A fitted model's guesses for possibly hypothetical materials (not first-principles results)

Q: What does ML-r2SCAN and HSE06 give for Au3Ga3GeO15Si2 (No. 14)?
A: The static dielectric constant κ is 7.7.

Task: estimate the ML-r2SCAN+rVV10 result for melt-quenched amorphous NbC (atomic ratio Nb:C = 35:65, 2.901 g/cc) (remark: a learned potential made the glass).
Answer: modulus of elasticity in tension 378 GPa

Q: What does ML-r2SCAN and r2SCAN+rVV10 give for thorium manganese sulfide (ThMn2S6) (No. 84)?
A: The high-frequency dielectric constant ε_∞ is 11.7.

Q: What does ML-DFT (PBEsol) give for intermetallic Nb8MoRh23 (No. 123)?
A: The elastic shear modulus is 160 GPa.

Task: estimate the ML-r2SCAN meta-GGA result for VRh on 3C-SiC(001).
Answer: interfacial energy γ 1.28 J/m²

Q: What does ML-r2SCAN meta-GGA give for the (11-1) surface of LiScW2O8 (C2/c)?
A: The surface energy γ is 0.76 J/m².

Task: estimate the ML-r2SCAN+rVV10 with HSE06 band edges result for AlAs(110) on tetragonal BaTiO3(110), lattice match 2.
Answer: valence band lineup (AlAs measured from BaTiO3) 3.15 eV

Q: What does ML-r2SCAN meta-GGA give for the crystalline Mo3Ru–a-HfO2 interface (remark: a learned potential made the glass)?
A: The work of separation W_sep without relaxation is 2.66 J/m².

Task: estimate the ML-r2SCAN+rVV10 result for melt-quenched amorphous Hf17.3Si13.5Al3O66.2 (remark: a learned potential made the glass).
Answer: mass density (ρ) 5.92 g/cm3

Task: estimate the ML-r2SCAN+rVV10 result for the NbTe2(20-1)/InVO4(112) interface, lattice match 3 (remark: this method failed a lab check).
Answer: ideal work of separation (W_sep) 0.34 J/m²

Task: estimate the ML-r2SCAN meta-GGA result for La3YHf3O12 (Pbca).
Answer: predicted band gap E_g 4.89 eV

Q: What does ML-r2SCAN meta-GGA give for La2Pd3ScGe4 (P-4m2)?
A: The bulk modulus K is 103 GPa.

Task: estimate the ML-r2SCAN meta-GGA result for cobalt mononitride (No. 62) (remark: without LO-TO splitting).
Answer: top zone-centre optical mode 727 cm⁻¹

Task: estimate the ML-r2SCAN meta-GGA result for CaCo3Ni8O32P8 (No. 1).
Answer: electron band mass 39 m0

Task: estimate the ML-DD-RSH-CAM result for sulfur at the arsenic position in yttrium copper zinc arsenide (YCuZnAs2) (No. 156) (remark: further charges may be stable).
Answer: (1+/0) level relative to the valence band maximum 0.52 eV

Task: estimate the ML-r2SCAN meta-GGA result for the Mo3Sn–a-ZrO2 interface (remark: a learned potential made the glass).
Answer: work of separation W_sep without relaxation 1.05 J/m²